Machine-learning estimates, not calculations

cubic Laves phase HfMo2 (110)/tetragonal Ga2AsP (100) [zincblende (110)] junction by estimated r2SCAN+rVV10 (remark: this method failed a lab check: work of separation) => W_sep 3.52 J/m^2
F-43m CuBr(111)A on R-3m KSmS2(0001) by estimated r2SCAN+rVV10 => W_sep 0.38 J/m^2
NiAl (110)/PtCoO2 (11−20) by estimated r2SCAN+rVV10 (remark: this method has passed no lab check, and failed one on pairs that react) => W_sep 2.85 J/m^2
I41md NbAs(101) on P42/mnm MgSb2O6(100) by estimated r2SCAN+rVV10 (remark: this method failed a lab check: work of separation) => W_sep 2.58 J/m^2
Fm-3m ScSb(100) on P6/mmm NdGa2(10-12) by estimated r2SCAN+rVV10 => W_sep 1.54 J/m^2
Fm-3m HfN(100) on Im-3m Nb(100) by estimated r2SCAN+rVV10 => W_sep 4.84 J/m^2
orthorhombic Co2Si (001)/cubic Fe3O4 (100) junction by estimated r2SCAN+rVV10 => W_sep 2.54 J/m^2
P4/nmm NdOCl(001) on Fm-3m HgF2(110) by estimated r2SCAN+rVV10 => W_sep 1.04 J/m^2
B2 TbMg (100)/orthorhombic ZnGeN2 (010) junction by estimated r2SCAN+rVV10 (remark: this method failed a lab check: work of separation) => W_sep 3.69 J/m^2
tetragonal ZrO2 (001)/rhombohedral LaAlO3 (01-12) junction by estimated r2SCAN+rVV10 => W_sep 1.38 J/m^2
Pm-3m YbIn(111) on P42/mnm MgF2(101) by estimated r2SCAN+rVV10 (remark: this method failed a lab check: work of separation) => W_sep 0.83 J/m^2
monoclinic Ir4Si5 (100)/hexagonal PtSn (10-10) junction by estimated r2SCAN+rVV10 => W_sep 1.94 J/m^2
Fd-3m La2Sn2O7(100) on Pna21 CdP2(100) by estimated r2SCAN+rVV10 => W_sep 1.78 J/m^2
Ga (010)/Mo-terminated MoB2 (0001) by estimated r2SCAN+rVV10 (remark: this method has passed no lab check, and failed one on pairs that react) => W_sep 3.82 J/m^2
Pnnm PtGe2(010) on Fm-3m Ir(100) by estimated r2SCAN+rVV10 => W_sep 3.81 J/m^2
Ca (111)/IrO2 (110) by estimated r2SCAN+rVV10 (remark: this method has passed no lab check, and failed one on pairs that react) => W_sep 4.51 J/m^2
hexagonal PtSn (10-10)/hexagonal MnTe (0001) junction by estimated r2SCAN+rVV10 (remark: this method failed a lab check: work of separation) => W_sep 0.92 J/m^2
F-43m NiMnSb(110) on Cmcm BaCu4S3(021) by estimated r2SCAN+rVV10 (remark: this method failed a lab check: work of separation) => W_sep 1.43 J/m^2
cubic MgAg (111)/tetragonal Sr4P2O (101) junction by estimated r2SCAN+rVV10 (remark: this method failed a lab check: work of separation) => W_sep 1.28 J/m^2
monoclinic AlNbO4 (001)/hexagonal MoS2 (0001) junction by estimated r2SCAN+rVV10 => W_sep 0.35 J/m^2
Fddd TiSi2(111) on P6/mmm MgB2(10-10) by estimated r2SCAN+rVV10 => W_sep 3.08 J/m^2
I4/mcm Hf2Si(001) on Fm-3m SnTe(110) by estimated r2SCAN+rVV10 (remark: this method failed a lab check: work of separation) => W_sep 2.28 J/m^2
tetragonal ZrH2 (112)/tetragonal Nb3Si2 (100) junction by estimated r2SCAN+rVV10 => W_sep 2.93 J/m^2
hexagonal Ru (0001)/orthorhombic TaVO5 (101) junction by estimated r2SCAN+rVV10 (remark: this method failed a lab check: work of separation) => W_sep 1.02 J/m^2
cubic TmMg (100)/antifluorite Ir2P (110) junction by estimated r2SCAN+rVV10 => W_sep 4.35 J/m^2
antiperovskite Ti3AlC (111)/rhombohedral HgIn (01-12) junction by estimated r2SCAN+rVV10 => W_sep 2.36 J/m^2
cubic TiW (110) [bcc (110)]/monoclinic Cu2SiSe3 (010) junction by estimated r2SCAN+rVV10 (remark: this method failed a lab check: work of separation) => W_sep 2.98 J/m^2
hexagonal Mo2GaC (0001)/cubic TiIr3 (111) junction by estimated r2SCAN+rVV10 => W_sep 5.68 J/m^2
hexagonal C (0001)/cubic YH2 (110) junction by estimated r2SCAN+rVV10 => W_sep 1 J/m^2
monoclinic TiO (20-1)/tetragonal GeO2 (100) junction by estimated r2SCAN+rVV10 (remark: this method failed a lab check: work of separation) => W_sep 2.35 J/m^2
cubic RuAl (110)/hexagonal CrSb (0001) junction by estimated r2SCAN+rVV10 => W_sep 2.91 J/m^2
rock-salt ThP (100)/tetragonal Hf2Si (001) junction by estimated r2SCAN+rVV10 => W_sep 2.83 J/m^2